Rough figures, taken from calculations and perturbed at random.

The table lists the approximate DFT (r2SCAN) lowest calculated energy vs. the NN pair (charge +2, separation 3.93 Å) for the (Sb_Ge–F_O) defect complex in argutite (germanium dioxide) as -0.63 eV.
The approximate DFT (r2SCAN) result for the ΔE_seg (deepest site) of Ga in Ti at 750 K is -0.2 eV.
Note on the (Nb_Zr–N_O) defect complex in monoclinic zirconia: lowest calculated energy vs. the NN pair (charge 0, separation 4.4 Å) with approximate DFT (r2SCAN) is about 0.3 eV.
Evaluating the band offset VBM(HfSe₂) − VBM(SrFI) for monolayer SrFI stacked on monolayer HfSe₂ (remark: this method failed a lab check: barrier for holes) with approximate r2SCAN+rVV10 with HSE06 band edges gives 1.6 eV.
With approximate hybrid DFT (HSE06), the E_seg (relative to bulk Si₀.₅Ge₀.₅) for a substitutional As impurity (Ge or Si site) at the Si₀.₅Ge₀.₅-on-Si(110) interface (1.19·10¹⁴ at./cm²) (remark: the alloy is an ordered stand-in) is about 0.00 eV.
In this work, the metastable (+/0) defect level above the top of the valence band for the (S_O–Mg_Si) defect complex in quartz (silica) (P3₂21) (remark: Mg_Si–S_O(+1) may not be converged) at the approximate hybrid DFT (HSE06) level is about 2.86 eV.
